Output of a DFT surrogate for materials that may not exist (not simulated directly)

Crystal  Symmetry  Method  Electronic dielectric permittivity εel (r2SCAN meta-GGA)
V3Cu3Na4O12Cl  #7  ML-DFT-r2SCAN  3.96